cubic RuAl (100)/β-BaCu4S3 (010)
functional: ML-r2SCAN+rVV10
interfacial dipole: 2.04 eV

cubic AgBr (110)/cubic IrP3 (110), fit 2
functional: ML-r2SCAN+rVV10
interfacial dipole: 0.89 eV

rhombohedral As (0001)/tetragonal Bi2O2Te (101)
functional: ML-r2SCAN+rVV10
interfacial dipole: 0.54 eV

C2/m Sb2AsS2(20-1) on I4/mcm SrS2(112)
functional: ML-r2SCAN+rVV10
interfacial dipole: 0.45 eV